Machine-learning estimates, not calculations

## ZB gallium(III) arsenide, (V_As–As_Ga) defect complex
ML-estimated HSE results
remark: shallow levels aren't counted
double donor level (2+/1+) below Ec: 1.19 eV

## B3 aluminum arsenide, (H_i–N_As) defect complex
ML-HSE results
complex binding energy for Fermi level in the middle of the gap (positive = bound): 1.04 eV

## cubic Y2O3 (Ia-3), Na on Y's site next to a vacancy of O
ML-HSE results
complex binding energy for Na_Y^{2-} + V_O^{2+} ⇌ (Na_Y-V_O)^{0} (positive = bound): 1.8 eV

## ferroelectric orthorhombic hafnia, (Li_i–C_i) defect complex
ML-predicted HSE results
complex binding energy for C_i^{2-} + Li_i^{1-} ⇌ (C_i-Li_i)^{3-} (positive = bound): 0.61 eV

## wurtzite aluminum nitride, (Si_Al–C_Al) defect complex
ML-estimated HSE results
complex binding energy for C_Al^{3-} + Si_Al^{1+} ⇌ (C_Al-Si_Al)^{2-} (positive = bound): 1.99 eV

## beta-gallium(III) oxide, (V_Ga–Ca_Ga) defect complex
ML-HSE results
complex binding energy for Ca_Ga^{1+} + V_Ga^{1+} ⇌ (Ca_Ga-V_Ga)^{2+} (positive = bound): 1.71 eV

## orthorhombic disilicon dinitride oxide (Cmc21), (W_Si–Se_N) defect complex
ML-estimated HSE results
complex binding energy for Se_N^{1+} + W_Si^{1+} ⇌ (Se_N-W_Si)^{2+} (positive = bound): -0.49 eV

## tetragonal STO (I4/mcm), (Mn_Sr–La_Ti) defect complex
ML-estimated HSE results
complex binding energy for La_Ti^{1-} + Mn_Sr^{0} ⇌ (La_Ti-Mn_Sr)^{1-} (positive = bound): 0.27 eV

## 2H-tungsten diselenide, (Ta_W–B_W) defect complex
ML-HSE results
remark: shallow levels aren't counted
acceptor level (0/1-) above Ev: 0.22 eV

## wurtzite zinc(II) oxide (P63mc), (Mg_Zn–Fe_Zn) defect complex
ML-predicted HSE results
complex binding energy for Fe_Zn^{0} + Mg_Zn^{0} ⇌ (Fe_Zn-Mg_Zn)^{0} (positive = bound): 0.02 eV

## 4H-silicon carbide, (O_Si–B_Si) defect complex
estimated HSE results
complex binding energy for neutral defects (positive = bound): 1.94 eV

## tetragonal germania (P42/mnm), interstitial C (C_i) diffusion, rutile, neutral charge state
ML-estimated r²SCAN results
migration barrier: 1.8 eV

## wurtzite gallium(III) nitride, (W_Ga–Cl_N) defect complex
ML-estimated HSE results
complex binding energy for Fermi level at the valence band maximum (positive = bound): -2.59 eV

## bromellite (beryllia), vanadium at an interstitial site complexed with Ge incorporated on the Be sublattice
surrogate HSE results
complex binding energy for Ge_Be^{2+} + vanadium_i^{1+} ⇌ (Ge_Be-vanadium_i)^{3+} (positive = bound): -1.07 eV

## cubic zinc sulphide (F-43m), interstitial Pd (Pd_i) diffusion, zinc-blende, neutral charge state
ML-predicted r²SCAN results
migration barrier: 0.51 eV

## monoclinic zirconium dioxide (P21/c), interstitial Si (Si_i) diffusion, monoclinic, 2+ charge state
estimated r²SCAN results
migration barrier: 2.55 eV

## InGaZnO4 (P2/m), Ba on Zn's site next to Si on Ga's site, an ordered alloy
surrogate HSE results
complex binding energy for Ba_Zn^{0} + Si_Ga^{1+} ⇌ (Ba_Zn-Si_Ga)^{1+} (positive = bound): 0.26 eV

## zircon-type ZrSiO4, (Zn_Zr–La_Si) defect complex
surrogate HSE results
remark: shallow levels aren't counted
acceptor level (0/1-) above Ev: 1.19 eV

## theta-aluminum oxide, (Si_Al–In_Al) defect complex
ML-estimated HSE results
remark: shallow levels aren't counted
transition level (1+/1-) above Ev: 5.96 eV

## β-silicon nitride, (Sc_Si–C_N) defect complex
surrogate HSE results
remark: shallow levels aren't counted
donor level (1+/0) above Ev: 0.44 eV

## diamond-cubic Ge (Fd-3m), In on Ge's site next to Zn on Ge's site
estimated HSE results
complex binding energy for neutral defects (positive = bound): 0.06 eV

## monoclinic HZO (Pc), (Cd_Hf–Be_Hf) defect complex, alloy with ordered site occupancy
ML-predicted HSE results
remark: shallow levels aren't counted
double acceptor level (1-/2-) above Ev: 1.43 eV

## c-silicon, (Ru_Si–Pt_Si) defect complex
estimated HSE results
remark: shallow levels aren't counted
acceptor level (0/1-) above Ev: 0.94 eV

## diamond (carbon), (S_C–Pd_C) defect complex
ML-HSE results
remark: shallow levels aren't counted
double acceptor level (1-/2-) above Ev: 5.07 eV

## cubic gallium(III) phosphide, (Fe_Ga–Cd_Ga) defect complex
ML-predicted HSE results
remark: shallow levels aren't counted
acceptor level (0/1-) below Ec: 2.05 eV

## cubic zinc telluride (F-43m), V_Zn-mediated Sn_Zn diffusion, zinc-blende, 2- charge state
ML-estimated r²SCAN results
migration barrier: 1.47 eV

## rhombohedral LaAlO3 (R-3c), F on O's site next to Lu on Al's site
ML-HSE results
complex binding energy for neutral defects (positive = bound): 0.18 eV

## zinc-blende SiGe, (Be_i–N_Ge) defect complex, alloy with ordered site occupancy
ML-HSE results
remark: shallow levels aren't counted
donor level (1+/0) above Ev: 0.67 eV

## GaSb (F-43m), Ca migration by the interstitial mechanism, zinc-blende, charge +2
ML-estimated r²SCAN results
migration barrier: 1.21 eV

## c-boron nitride, (Co_i–P_B) defect complex
ML-estimated HSE results
remark: shallow levels aren't counted
transition level (4+/3+) above Ev: 0.67 eV

## hafnon (hafnium orthosilicate), (Hf_i–Zn_Hf) defect complex
estimated HSE results
complex binding energy for Zn_Hf^{1-} + Hf_i^{4+} ⇌ (Zn_Hf-Hf_i)^{3+} (positive = bound): 3.27 eV

## anatase (titania), (Zn_Ti–As_Ti) defect complex
ML-predicted HSE results
remark: shallow levels aren't counted
double donor level (2+/1+) above Ev: 0.63 eV